Hg0.0625Zn0.75Cd0.1875S0.75Te0.25/Si0.78125Ge0.21875 on Si(001) by ML-HSE06 with spin–orbit coupling (remark: this method failed a lab check) => CBO (Si0.78125Ge0.21875 relative to Hg0.0625Zn0.75Cd0.1875S0.75Te0.25) -0.04 eV
In0.875Ga0.125As/In0.75Ga0.25P heterojunction, (001) orientation, at the in-plane lattice constant of In0.5625Al0.4375As by ML-HSE06 with spin–orbit coupling (remark: this method failed a lab check) => CBO (In0.75Ga0.25P relative to In0.875Ga0.125As) 0.52 eV
In0.0625Al0.25Ga0.6875As/Al0.625Ga0.375As0.5625P0.4375 on AlAs0.625Sb0.375(001) by ML-HSE06 with spin–orbit coupling (remark: this method failed a lab check) => CBO (Al0.625Ga0.375As0.5625P0.4375 relative to In0.0625Al0.25Ga0.6875As) 0.11 eV
Al0.1875Ga0.8125Sb/In0.3125Ga0.6875As0.0625Sb0.9375 heterojunction, (001) orientation, at the in-plane lattice constant of InP by ML-HSE06 with spin–orbit coupling (remark: this method failed a lab check) => CBO (In0.3125Ga0.6875As0.0625Sb0.9375 relative to Al0.1875Ga0.8125Sb) -0.26 eV
zinc oxide/indium nitride heterojunction, (0001) orientation, at the in-plane lattice constant of Al0.625Ga0.375N by ML-HSE06 with spin–orbit coupling (remark: this method failed a lab check) => CBO (InN relative to ZnO) -1.05 eV
In0.625Ga0.375As0.8125P0.1875/In0.6875Al0.3125As0.25P0.75 heterojunction, (001) orientation, at the in-plane lattice constant of In0.2325Ga0.7675As by ML-HSE06 with spin–orbit coupling (remark: this method failed a lab check) => CBO (In0.6875Al0.3125As0.25P0.75 relative to In0.625Ga0.375As0.8125P0.1875) 0.57 eV
ZnSe0.875Te0.125/Hg0.1875Mg0.8125S heterojunction, (001) orientation, at the in-plane lattice constant of Si by ML-HSE06 with spin–orbit coupling (remark: this method failed a lab check) => CBO (Hg0.1875Mg0.8125S relative to ZnSe0.875Te0.125) -0.26 eV
In0.875Ga0.125As/In0.8125Al0.1875As0.875Sb0.125 on GaSb(001) by ML-HSE06 with spin–orbit coupling (remark: this method failed a lab check) => CBO (In0.8125Al0.1875As0.875Sb0.125 relative to In0.875Ga0.125As) 0.25 eV
Al0.8125Ga0.1875As/InAs0.1875P0.8125 heterojunction, (110) orientation, at the in-plane lattice constant of InAs by ML-HSE06 with spin–orbit coupling (remark: this method failed a lab check) => CBO (InAs0.1875P0.8125 relative to Al0.8125Ga0.1875As) -0.46 eV
gallium phosphide/aluminum arsenide heterojunction, (001) orientation, at the in-plane lattice constant of GaSb by ML-HSE06 with spin–orbit coupling (remark: this method failed a lab check) => CBO (AlAs relative to GaP) 0.41 eV
CdS/In0.125Al0.625Ga0.25As0.4375Sb0.5625 on InP(001) by ML-HSE06 with spin–orbit coupling (remark: this method failed a lab check) => CBO (In0.125Al0.625Ga0.25As0.4375Sb0.5625 relative to CdS) 1.06 eV
Si0.25Ge0.6875Sn0.0625/Si0.5625Ge0.4375 heterojunction, (110) orientation, at the in-plane lattice constant of Ge by ML-HSE06 with spin–orbit coupling (remark: this method failed a lab check) => CBO (Si0.5625Ge0.4375 relative to Si0.25Ge0.6875Sn0.0625) -0.17 eV
MgS0.5Se0.25Te0.25/In0.25Al0.75Sb heterojunction, (001) orientation, at the in-plane lattice constant of InP by ML-HSE06 with spin–orbit coupling (remark: this method failed a lab check) => CBO (In0.25Al0.75Sb relative to MgS0.5Se0.25Te0.25) -0.05 eV
In0.125Al0.6875Ga0.1875As/In0.375Al0.5Ga0.125As on AlP(001) by ML-HSE06 with spin–orbit coupling (remark: this method failed a lab check) => CBO (In0.375Al0.5Ga0.125As relative to In0.125Al0.6875Ga0.1875As) 0.01 eV
In0.3125Ga0.6875As0.0625Sb0.9375/Al0.625Ga0.375Sb on InP(001) by ML-HSE06 with spin–orbit coupling (remark: this method failed a lab check) => CBO (Al0.625Ga0.375Sb relative to In0.3125Ga0.6875As0.0625Sb0.9375) 0.22 eV
zinc telluride/aluminum phosphide heterojunction, (001) orientation, at the in-plane lattice constant of GaP by ML-HSE06 with spin–orbit coupling (remark: this method failed a lab check) => CBO (AlP relative to ZnTe) -0.48 eV